Estimates for ideal, clean interfaces

Within ML-predicted r²SCAN+rVV10, the cubic ZrIr3 (100)/tetragonal zinc diphosphide (001) interface (remark: this method failed a lab check: work of separation) is found to have a work of separation of 3.27 J/m².
Within ML-predicted r²SCAN+rVV10, the tetragonal CoPt (001)/bcc niobium (100) interface is found to have a work of separation of 4.64 J/m².
the orthorhombic CaAg (010)/tetragonal yttrium disilicide (103) interface was studied in ML-predicted r²SCAN+rVV10, where its work of separation equals 1.41 J/m².
Within ML-predicted r²SCAN+rVV10, the cubic MgPd (100)/fcc gold (111) interface is found to have a work of separation of 2.72 J/m².
Within ML-predicted r²SCAN+rVV10, P4/nmm AgLaOS(102) on Fm-3m NaCl(100) is found to have a work of separation of 0.69 J/m².
Within ML-predicted r²SCAN+rVV10, Fm-3m BaO(100) on P-3m1 AgScSe2(10-12) is found to have a work of separation of 0.88 J/m².
the WC-type molybdenum phosphide (10-11)/cubic tantalum nitride (100) interface was studied in ML-predicted r²SCAN+rVV10, where its work of separation equals 3.31 J/m².
Within ML-predicted r²SCAN+rVV10, the cubic Sc3InN (111)/tetragonal Rb2CaH4 (001) interface (remark: this method failed a lab check: work of separation) is found to have a work of separation of 1.04 J/m².
the cubic V3Sb (111)/orthorhombic strontium zinc oxide (001) interface was studied in ML-predicted r²SCAN+rVV10 (remark: this method failed a lab check: work of separation), where its work of separation equals 2.55 J/m².
Within ML-predicted r²SCAN+rVV10, strontium oxide (110) covered by silver (111) (remark: this method failed a lab check: a work of adhesion's change between two substrates) is found to have a work of separation of 1.02 J/m².
Within ML-predicted r²SCAN+rVV10, the cubic LaPt2 (110)/double perovskite tricalcium tungstate (010) interface (remark: this method failed a lab check: work of separation) is found to have a work of separation of 2.21 J/m².
Pm-3n Mo3Ge(100) on Fm-3m Cu(111) was studied in ML-predicted r²SCAN+rVV10, where its work of separation equals 3.26 J/m².
Fm-3m ScB12(111) on P6/mmm SrPd5(11-21) was studied in ML-predicted r²SCAN+rVV10, where its work of separation equals 3.57 J/m².
Cmcm CrB(010) on Pmmn Ag3Sn(001) was studied in ML-predicted r²SCAN+rVV10, where its work of separation equals 2.88 J/m².
the orthorhombic diniobium carbide (201)/hexagonal Pm (0001) interface was studied in ML-predicted r²SCAN+rVV10, where its work of separation equals 3.18 J/m².
the cubic SrMg (100)/tetragonal barium molybdate (001) interface was studied in ML-predicted r²SCAN+rVV10 (remark: this method failed a lab check: work of separation), where its work of separation equals 0.86 J/m².